Estimates from a network trained on simulations.

With ML-r2SCAN+rVV10 with HSE06 band edges, we obtain for NaI(100)/KErTe<sub>2</sub>(0001), fit 2 (remark: 4f levels left out) a valence offset (film less substrate) of -3.60 eV.